ML-r²SCAN+rVV10 gives a-(SiO2)0.901(Y2O3)0.099 (remark: a learned potential made the glass) a mass density of 2.78 g/cm³.